Predictions of a model fitted to DFT (not simulated directly)

amorphous La0.59Al0.3Ti0.11Ox by ML-r2SCAN+rVV10 (remark: a learned potential made the glass) => formation energy -3.57 eV/atom
amorphous indium tin gallium oxide (In0.8Sn0.1Ga0.1O1.55) by ML-r2SCAN+rVV10 (remark: a learned potential made the glass) => formation energy -1.80 eV/atom
amorphous Fe–Si–B (54 at.% Fe, 26 at.% Si and 20 at.% B) by ML-r2SCAN (remark: a learned potential made the glass) => formation energy -0.04 eV/atom
amorphous As17Se70S13 by ML-r2SCAN+rVV10 (remark: a learned potential made the glass) => formation energy 0.05 eV/atom
amorphous Si82B18 oxynitride with 90% N by ML-r2SCAN+rVV10 (remark: a learned potential made the glass) => formation energy -1.19 eV/atom
amorphous aluminum gallium oxide (Ga/(Al+Ga) = 0.42) by ML-r2SCAN+rVV10 (remark: a learned potential made the glass) => formation energy -2.69 eV/atom
amorphous Si0.57Al0.36Ge0.07Ox by ML-r2SCAN+rVV10 (remark: a learned potential made the glass) => formation energy -2.92 eV/atom
amorphous tungsten-molybdenum (70 at.% W and 30 at.% Mo) by ML-r2SCAN (remark: a learned potential made the glass) => formation energy 0.40 eV/atom
amorphous Zr-P-Sr-Y-O-N (cation ratio Zr:P:Sr:Y = 44:23:18:15, N/(N+O) = 0.5) by ML-r2SCAN+rVV10 (remark: a learned potential made the glass) => formation energy -2.45 eV/atom
amorphous In–Ge–Te–S (10 at.% In, 23 at.% Ge, 43 at.% Te and 24 at.% S) by ML-r2SCAN+rVV10 (remark: a learned potential made the glass) => formation energy -0.15 eV/atom
amorphous Mg–Sb–Te (21 at.% Mg, 44 at.% Sb and 35 at.% Te) by ML-r2SCAN+rVV10 (remark: a learned potential made the glass) => formation energy -0.26 eV/atom
amorphous In0.4Sn0.35Ga0.15Ca0.1Ox by ML-r2SCAN+rVV10 (remark: a learned potential made the glass) => formation energy -1.92 eV/atom
amorphous Ti–Al–Ga–Se (36 at.% Ti, 27 at.% Al, 6 at.% Ga and 31 at.% Se) by ML-r2SCAN+rVV10 (remark: a learned potential made the glass) => formation energy -0.70 eV/atom
amorphous Si0.48B0.37Ca0.09La0.06Ox by ML-r2SCAN+rVV10 (remark: a learned potential made the glass) => formation energy -2.91 eV/atom
amorphous Na74Ca16Mo10 oxynitride with 40% N by ML-r2SCAN+rVV10 (remark: a learned potential made the glass) => formation energy -1.42 eV/atom
amorphous Al31Te69 by ML-r2SCAN+rVV10 (remark: a learned potential made the glass) => formation energy -0.27 eV/atom